Surrogate-model predictions

According to surrogate HSE06 hybrid DFT, In on C's site next to interstitial H in 4H-SiC in P63mc (remark: shallow levels aren't counted) has a (0/2-) charge transition level below the CBM of 0.4 eV. According to ML-HSE06 hybrid DFT, N(i)–Al(Hf) in monoclinic HfO2 has a binding energy Eb for neutral defects (> 0 is attractive) of 3.05 eV. At the ML-predicted HSE06 hybrid DFT level, Sn(i) migration in θ-Al2O3 (q=+2) shows a migration barrier of 1.26 eV. According to ML-HSE06 hybrid DFT, N(O)–Cd(Ga) in monoclinic Ga2O3 (remark: shallow levels aren't counted) has a (1+/0) charge transition level above the VBM of 1.76 eV.